Neural-network predictions for known or invented materials:

formula, symmetry, theory, remark, result
amorphous As28Si14Te58, -, ML-r²SCAN+D3, a learned potential made the glass, estimated bandgap without tail states 1.14 eV
LaO4ScZn, I4mm, ML-DFT-LDA, -, bulk modulus B0 169 GPa